This document contains no calculations or measurements, only machine-learned estimates of what each named method would give. Some random noise has been added.

In the case of one vanadium atom in an interstitial position attached to a cluster of two Sn substituted next to a vacancy in germanium (remark: all defects neutral), the interstitial trapping energy from estimated HSE06 is 2.2 eV.
At the estimated HSE06 level, the total cluster binding energy for the Ga2AlV cluster in Ge (remark: all defects neutral) is 1.9 eV.
The value we adopt for the estimated HSE06 trapping energy (energy released when the neutral cluster binds one more neutral interstitial) of the defect in Si made by adding the N interstitial to the vacancy-dopant cluster C2V is 2.6 eV.
Estimated HSE06 predicts the defect binding energy (pair and separate parts all uncharged, positive means bound) for SiGe (F-43m) containing Y occupying one Ge site and an interstitial Sc atom as nearest neighbours to be 2.6 eV.
Next is Se substituting for Si as a nearest neighbour of Ca occupying one Si site in silicon (remark: all defects neutral), where estimated HSE06 puts the pairwise binding energy at about 2.7 eV.
Our estimated HSE06 estimate of the pair dissociation energy (energy needed to split the neutral pair into isolated neutral defects) for the first-neighbour pair formed by an interstitial Hf atom and an interstitial Nb atom in SiGe is 1.22 eV.
Note that the estimated HSE06 neutral-state binding energy for a single Te atom replacing Ge and an interstitial Cu atom side by side in germanium is 0.00 eV.
The estimated HSE06 result for the defect binding energy (pair and separate parts all uncharged, positive means bound) of Li at an interstitial site with the Fe-on-Si substitution as its nearest neighbour in Si (Fd-3m) is 1.5 eV.
For the vacancy-dopant cluster binding energy (amount by which the neutral cluster lies below all its isolated neutral parts) for the PC2V complex in germanium, the estimated HSE06 value is 1.7 eV.
With exchange and correlation described by estimated HSE06, the neutral-pair binding energy (positive when the pair is more stable than its separate neutral parts) for the 1NN complex of Se on the Ge sublattice with an extra C atom between lattice sites in germanium is 2.0 eV.
At the estimated HSE06 level, the cumulative binding energy for a monovacancy with three P and one B substituted in its first shell in Ge (Fd-3m) (remark: all defects neutral) is 4.5 eV.
The predicted capture energy (drop in energy on adding one neutral interstitial to the neutral cluster) for the defect in Ge made by adding an extra vanadium atom between lattice sites to a monovacancy with two Be substituted in its first shell, using estimated HSE06, is 2.6 eV.
For a system consisting of one Co atom in an interstitial position held at a dopant-vacancy complex of composition MgV in Si (remark: all defects neutral), the estimated HSE06 interstitial trapping energy is about 2.57 eV.
The total cluster binding energy for the CTeV cluster in Ge (Fd-3m) (remark: all defects neutral), according to estimated HSE06, is 2.6 eV.
The estimated HSE06 functional places the binding energy (neutral pair relative to its separate neutral parts, positive if bound) for the nearest-neighbour configuration of Bi at a site normally held by Si and an interstitial Cr atom in SiGe (F-43m) at -0.03 eV.
With exchange and correlation described by estimated HSE06, the defect-pair binding energy for an extra Zn atom between lattice sites immediately neighbouring one S atom in an interstitial position in silicon (remark: all defects neutral) is about 1.12 eV.
Property: pairwise binding energy; system: the nearest-neighbour configuration of a single Se atom replacing Si and Sr at a site normally held by Si in SiGe (F-43m) (remark: all defects neutral); estimated HSE06 value: 1.85 eV.
Within the estimated HSE06 approximation, the binding energy (cost of moving the two defects far apart, all species neutral) for one Y atom in place of a host Ge atom adjacent to the W_Si substitutional defect in SiGe (F-43m) takes the value about 2.9 eV.
